Approximate values: calculated results with some random noise added.

In the case of diffusion of the S(O)-Va(O) complex in O₂Ti (#136, rutile, doubly positive), the E_mig within the (0 0 1) plane from approximate DFT-r2SCAN is 1.26 eV.
Q: What is the approximate DFT-HSE06 substitutional impurity energy on the gallium site in the second atomic plane of Al₀.₂₅Ga₀.₇₅As, referenced to the principal interface site for Mg in place of Al or Ga at the interface of Al0.25Ga0.75As on GaAs(001) (1.56×10¹⁴ per cm²)? A: about 0.0 eV.
Approximate DFT-HSE06 puts the 3D migration barrier for interstitial Ni (Niᵢ) diffusion in TeZn (net charge 0) at 0.3 eV.
For a Li–Be defect pair (Li(Ga)–Be(Ga)) in GaN (remark: the host may rearrange around Be_Ga–Li_Ga(+1); the host may rearrange around Be_Ga–Li_Ga(0)), the (+/0) CTL above the VBM at the approximate DFT-HSE06 level of theory is about 0.28 eV.
For a system consisting of carbon replacing silicon at site 2 (surrounded by 2 Ge and 2 Si) in atomic layer 3 of sample 1 of an amorphous Ti₀.₆₂(Si,Ge)0.38 contact on Si₀.₅Ge₀.₅, the approximate HSE06 with spin–orbit coupling segregation energy relative to the bulk is about -0.3 eV.
The predicted highest transition-state energy among solute hops for Al migration by the vacancy mechanism in Nb (Im-3m, bcc, on Nb's site, paired with a vacancy of Nb), using approximate DFT-r2SCAN, is 0.77 eV.
The approximate r2SCAN+rVV10 with HSE06 band edges prediction for the VBM of MoTe₂ relative to ZrSe₂ of monolayer ZrSe₂ stacked on monolayer MoTe₂ (remark: this method failed a lab check: barrier for holes) is 0.85 eV.
What does approximate DFT-HSE06 give for the complex binding energy (Ga(Si)⁻ + Cuᵢ⁺ → (Ga(Si)-Cuᵢ)⁰, energy released on pairing) of a Cu–Ga defect pair (Cuᵢ–Ga(Si)) in quartz (O₂Si) (#154)? about 1.7 eV.
Evaluating the 3D migration barrier for vacancy-mediated vanadium diffusion on the Ni sublattice in NiSi₂ (#225, fluorite-type) (remark: The search reached its limit of time before it had tried every likely hop, so a lower path is likelier than usual; The final single points moved r2SCAN's barrier by +0.37 eV, so it depends on the k-points, or on which electronic state a run finds; In r2SCAN the search met a form with two or more host atoms on other elements' sites, 2.4 eV under the path's top) with approximate DFT-r2SCAN gives 2.9 eV.
For RhSi on Si(001), with segregated Ag (remark: this method failed its lab check), we find the approximate r2SCAN with HSE06 band edges p-type SBH to be about 0.38 eV.
Result for the Si₀.₅Ge₀.₅/Si(001) heterojunction with B on an interfacial Ge or Si site (at a coverage of 0.84 × 10¹⁴ atoms cm⁻²) (remark: the alloy is an ordered stand-in), approximate DFT-r2SCAN level, E_seg (from bulk Si): about -0.1 eV.
Our approximate HSE06 (VASP, unrelaxed) estimate of the electron barrier height shift for substitutional Se on Si site 4 (4 Si neighbours) in plane 5 of the a-Ti₀.₅₀(Si,Ge)0.50/Si₀.₅Ge₀.₅ interface (wide sample 5) is about -0.78 eV.
